# Output of a DFT surrogate for real and hypothetical materials

With ML-r2SCAN, we obtain for rhombohedral BeCo6Ta6 in R3, No. 146 a largest magnetic moment from the spin density integrated over an atomic sphere of 1.06 μ_B.